Bi1 K2 O6 Sm2 (No. 62) by ML-r²SCAN -> hole mass 6.5 m_0
F7 Si1 Y1 (No. 14) by ML-r²SCAN -> hole mass 18.0 m_0
Ag1 H4 K2 Na1 (No. 63) by ML-r²SCAN -> hole mass 2.01 m_0
La2 Rb4 Se8 Th1 U1 (No. 4) by ML-r²SCAN+rVV10 -> hole mass 5.3 m_0
As1 F1 O4 Sr1 (No. 14) by ML-r²SCAN -> hole mass 14.7 m_0
Ca2 F2 Ge1 O2 (No. 12) by ML-r²SCAN -> hole mass 1.79 m_0
H10 K4 N2 O1 Pb1 Se4 Ti2 (No. 2) by ML-r²SCAN+rVV10 -> hole mass 4.1 m_0
Ba3 Co2 O9 W1 (No. 1) by ML-r²SCAN+U -> hole mass 6.8 m_0
K1 Mo2 O8 Y1 (No. 60) by ML-r²SCAN -> hole mass 4.1 m_0
C₈H₁₀Li₂N₆O₄S (No. 15) by ML-r²SCAN+rVV10 -> hole mass 10.2 m_0
Al1 Cs5 F5 S3 Sm1 (No. 2) by ML-r²SCAN+rVV10 -> hole mass 6.5 m_0
Al1 Cd1 Ga1 P4 Sn1 (No. 82) by ML-r²SCAN -> hole mass 0.51 m_0
ordered Rb₂NaI₀.₅Br₀.₅Cl₆ (No. 62) by ML-r²SCAN+rVV10 -> hole mass 6.0 m_0
O4 Sc1 Sn2 (No. 81) by ML-r²SCAN+U -> hole mass 1.88 m_0
In4 S7 Sn1 (No. 31) by ML-r²SCAN+rVV10 -> hole mass 2.25 m_0
Br4 Cu1 H12 N2 O10 (No. 134) by ML-r²SCAN+rVV10 -> hole mass 11.5 m_0